Predictions of a model fitted to DFT

Compound; Space group; Case; Theory; Remark; Result
Y2Cs3I9; C2/c; H interstitial; ML-r2SCAN+rVV10, against HSE06's band edges; -; deepest defect level measured from the nearest band edge 1.72 eV
AgCo3Ti8; P4/mmm; -; ML-r²SCAN; -; max. plasma freq. 3.68 eV
Ir3Ga2Zn8Nb6Zr9; Cmc2_1; -; ML-r²SCAN; probably metallic, and in good metals electrons carry most of the heat; κ_ph,min 0.825 W/mK
Hf2CN4; P-3m1; Si-on-N substitution; ML-HSE06; further charges may be stable; E_CBM - E(-1/0) 1.38 eV
La2MnNGe5; Amm2; -; ML-r²SCAN; -; transverse sound velocity 2.65 km s⁻¹
SnMgSbAs; R3m; evaluated at temperature T = 300 K; ML-r2SCAN+rVV10; -; lattice component of thermal diffusivity 7.6 mm²/s
ScPbSe2; R-3m; -; ML-r²SCAN; -; reflectivity at 450 nm 39.2 %
RuPtCaBa; Amm2; -; ML-r²SCAN; -; interconnect figure of merit ρλ 31.3 ×10⁻¹⁶ Ω m²
La12Sr; I4/mmm; -; ML-r²SCAN; -; N(E_F) 1.27 per eV per atom
PdCsH2; Cmcm; -; ML-r²SCAN; -; ε″ (interband, 1.5 eV) 0.551
Cr3AlMn2S8; R-3m; -; ML-r2SCAN shifted to the HSE06 gap; -; direct absorption edge (α = 1 μm⁻¹) 2.72 eV
Ca8La7O24; R3m; -; ML-r²SCAN; -; N(E_F) 0.274 per eV per atom
SrLaInBr6; P1; -; ML-r2SCAN+rVV10 shifted to the HSE06 gap; -; optical absorption coefficient for vertical transitions at a wavelength of 589 nm 0.0 per μm
Sn2IrO6; I4/mmm; -; ML-r²SCAN; -; cell volume per atom 11.6 Å³ per atom
MnMg2O4; P-42_1c; -; ML-r2SCAN+U; -; magnetisation μ_0M 0.005 T
CoMg6AgO8; P4/mmm; -; ML-r2SCAN+U; -; transverse sound velocity 4.65 km s⁻¹
AuCuV2; Pmma; -; ML-r²SCAN; -; cohesive energy per atom 4.28 eV atom⁻¹
Cr6TaHf; Amm2; -; ML-r²SCAN; -; longitudinal speed of sound 4.59 km s⁻¹
Rh5Zn10Ca3Sr2; Cmcm; -; ML-r²SCAN; -; average imaginary part of the interband relative permittivity (800–2500 nm) 41.0
SrB3O7H3; P2_1/c; -; ML-r²SCAN; -; estimated E_g (direct) 6.39 eV
InYLa2C; P4/mmm; -; ML-r²SCAN; -; light transmittance τ_v of a 10 nm layer 26.4 %
Ir4Al; P21/m; -; ML-r²SCAN; -; imaginary part of the dielectric function at 633 nm 37.2
Sc5Ca4Ti; P4/mmm; -; ML-r²SCAN; -; optical dielectric constant (real part, 633 nm) -6.2
interface of InxGa1−xAs (x = 0.1875) with AlAs1−xPx (x = 0.1875) on a (001) InP substrate; -; -; ML-HSE06 + spin-orbit coupling; -; estimated energy gap of AlAs0.8125P0.1875 1.59 eV